Estimates for ideal, clean interfaces

ML-predicted r²SCAN+rVV10 run on film of Ir(111) on ThO₂(110) (remark: this method failed a lab check: a work of adhesion's change between two substrates) finished: work of separation = 1.35 J/m2
ML-predicted r²SCAN+rVV10 run on Zn₃Mo₂O₉(102̄) grown on hexagonal CdS(112̄0) finished: work of separation = 0.5 J/m2
ML-predicted r²SCAN+rVV10 run on film of TiN(001) on S-ended Ti₂SC(0001) (remark: this method has passed no lab check, and failed one on pairs that react) finished: work of separation = 1.58 J/m2
ML-predicted r²SCAN+rVV10 run on Ag(111) grown on KF(100) (remark: this method failed a lab check: work of separation) finished: work of separation = 0.32 J/m2
ML-predicted r²SCAN+rVV10 run on MoN(101̄0) grown on Bi₂OS₂(001) (remark: this method failed a lab check: work of separation) finished: work of separation = 1.48 J/m2
ML-predicted r²SCAN+rVV10 run on Sn(100) grown on SrF₂(110) (remark: this method failed a lab check: work of separation) finished: work of separation = 0.28 J/m2
ML-predicted r²SCAN+rVV10 run on F-43m InP(111)B on P4/mmm K2PdCl4(100) finished: work of separation = 0.35 J/m2
ML-predicted r²SCAN+rVV10 run on Hf₂Te(001) grown on BeSe(110) (remark: this method failed a lab check: work of separation) finished: work of separation = 0.47 J/m2
ML-predicted r²SCAN+rVV10 run on PdTe₂(0001) grown on ScTe(101̄0) finished: work of separation = 0.52 J/m2
ML-predicted r²SCAN+rVV10 run on Fe(111) grown on HoRh(111) finished: work of separation = 3.7 J/m2
ML-predicted r²SCAN+rVV10 run on Pca21 ZrO2(100) on R-3 MnTiO3(10-14) finished: work of separation = 1.85 J/m2
ML-predicted r²SCAN+rVV10 run on P63mc CdSe(0001)A on P63/mmc BN(0001) finished: work of separation = 0.21 J/m2
ML-predicted r²SCAN+rVV10 run on PtSi(100) grown on hexagonal CdSe(101̄0) (remark: this method failed a lab check: work of separation) finished: work of separation = 1.03 J/m2
ML-predicted r²SCAN+rVV10 run on Fd-3m YPt2(100) on R-3m SrCeN2(10-14) (remark: this method failed a lab check: work of separation) finished: work of separation = 2.15 J/m2
ML-predicted r²SCAN+rVV10 run on P4/mmm CuAu(110) on P-3m1 BaMg2Bi2(0001) (remark: this method failed a lab check: work of separation) finished: work of separation = 1.5 J/m2
ML-predicted r²SCAN+rVV10 run on NaNO₃(101̄1) grown on YTaO₄(001) finished: work of separation = 0.65 J/m2
ML-predicted r²SCAN+rVV10 run on Ti₂O₃(0001) grown on t-HfO₂(001) (remark: this method failed a lab check: work of separation) finished: work of separation = 1.84 J/m2
ML-predicted r²SCAN+rVV10 run on F-43m NiMnSb(110) on R-3m Ba3Nb2O8(01-12) (remark: this method failed a lab check: work of separation) finished: work of separation = 1.19 J/m2
ML-predicted r²SCAN+rVV10 run on Ti₂O(0001) grown on Pd₄S(001) finished: work of separation = 5.43 J/m2
ML-predicted r²SCAN+rVV10 run on Im-3m Ir3Ge7(110) on Pm-3m RuAl(110) finished: work of separation = 3.71 J/m2
ML-predicted r²SCAN+rVV10 run on CoSn(202̄1) grown on AgScSe₂(101̄2) (remark: this method failed a lab check: work of separation) finished: work of separation = 1.17 J/m2
ML-predicted r²SCAN+rVV10 run on Hf₅Al₃N(0001) grown on Y₂BiO₂(101) finished: work of separation = 2.48 J/m2
ML-predicted r²SCAN+rVV10 run on Ti₆O(101̄0) grown on PtTe(0001) finished: work of separation = 2.64 J/m2
ML-predicted r²SCAN+rVV10 run on KPrO₂(0001) grown on Bi₂Te₃(0001) finished: work of separation = 0.36 J/m2